## TcCs2I6 (space group #14)
ML-r2SCAN+rVV10 results
electron effective mass: 2.59 mₑ

## S6Mo3Re (space group P21/m), (31-1) surface
ML-DFT-r2SCAN results
electron work function: 4.98 eV

## Ti10Si7(2-1-12) (space group #162)
an ML model of the study of adsorption in HSE06+D4 (starting from r2SCAN's structures) results
adsorption energy E_ads of H2O calculated using HSE06 with the D4 dispersion correction: -1.40 eV

## amorphous HfSiO4–crystalline TaTl interface, interfacial oxygen 2 nm⁻²
ML-DFT-r2SCAN results
remark: a learned potential made the glass
work of adhesion W_ad for rigid separation: 1.23 J m-2

## GeAsSe (space group #52), fluorine incorporated on the selenium sublattice
ML-DD-RSH-CAM results
remark: further charges may be stable
transition level ε(0/−) measured from the VBM: 1.43 eV

## VMg2N3 (space group #36), nickel incorporated on the magnesium sublattice
ML-DFT-HSE06 results
remark: further charges may be stable
transition level ε(0/−) measured from the VBM: 2.62 eV

## GaAsSb (Sb fraction 0.25)/AlGaAs (Al fraction 0.6875) interface on a (001) GaP substrate
ML-HSE06 + spin-orbit coupling results
remark: this method failed a lab check
VBO (GaAs0.75Sb0.25 relative to Al0.6875Ga0.3125As): 0.85 eV

## Ag2RaGeSe4 (space group #121), interstitial radium diffusion, ion charge: 1, path: the easiest
ML-HSE06 on a learned potential's paths results
migration energy: 0.54 eV

## Hf2Sc7S2(1 0 1) (space group #12)
ML-DFT-r2SCAN results
electron work function: 3.41 eV

## InAuPtNb (space group #216)
ML-DFT-r2SCAN results
E_form: -0.28 eV/atom

## La(111) on GaN(10−10) (wurtzite structure)
ML-r2SCAN+rVV10 results
remark: this method failed a lab check
separation work: 2.62 J m-2

## amorphous SiO2/HfO2 with an oxide layer of 75% W and 25% Ca
ML-DFT-r2SCAN results
remark: a learned potential made the glass; this method failed a lab check; the HfO2 is largely crystalline
threshold-voltage change (ΔV_TH): -0.373 V

## SnCaTl2Te4 (space group #125), temperature: 300
ML-r2SCAN+rVV10 results
average lattice thermal conductivity κ_L at 300 K without isotope scattering (Boltzmann transport equation, r2SCAN): 0.47 W/(m·K)

## Sn3CuLa2 (space group #8)
ML-DFT-r2SCAN results
intraband plasma frequency: 2.56 eV

## Bi2Te2S (space group #166)
ML-r2SCAN+D4 results
average lattice thermal conductivity κ_L at 300 K without isotope scattering (Boltzmann transport equation, r2SCAN): 1.98 W/(m·K)

## 63HfO2–23SrO–14SiO2 glass (mol%)
ML-r2SCAN+rVV10 results
remark: a learned potential made the glass
density: 7.21 g/cc

## SnRuFeSc (space group #216)
ML-DFT-HSE06 results
estimated VBM–CBM gap: 0.00 eV

## Ag3Te4 (space group I-43m), (100) surface
an ML model of the study of adsorption in HSE06 (starting from r2SCAN's structures) results
OH adsorption energy (HSE06): 1.08 eV

## amorphous Te76Si20Ti4 oxide
ML-r2SCAN+rVV10 results
remark: a learned potential made the glass
ΔE_f: -1.52 eV/atom

## TaFe2B2 (space group I4/mmm), (103) surface
ML-DFT-r2SCAN results
surface energy: 2.92 J m-2

## PbZr4(1 2 1) (space group #87)
ML-DFT-r2SCAN results
electron work function: 4.02 eV

## C12H26O2(1 0 0) (space group #14)
ML-DFT-r2SCAN results
CO adsorption energy (r2SCAN): -0.21 eV

## CrNi14Ge (space group P4/mmm)
ML-r2SCAN, from the Fermi surface results
directionally averaged Drude plasma energy: 3.54 eV

## monolayer BiOCl on TaN(100)
ML-r2SCAN+rVV10 results
work of adhesion W_adh for rigid separation: 1.20 J m-2